Values estimated by a neural network (not calculations)

* SrWON2 in No. 14: ML-r2SCAN CBM effective mass 0.64 m_0
* body-centered cubic Nb(110) on monoclinic La2Si2O7(001), coincidence cell 2: ML-r2SCAN+rVV10 with HSE06 band edges (remark: this method failed a lab check) electron barrier height 2.48 eV
* Ca2FeAsO6 in No. 14: ML-r2SCAN+U and HSE06 ε(0) 21.1
* Li4ZnP2 in No. 160, (11-23) surface plane: ML-r2SCAN+rVV10 surface energy 0.71 J m-2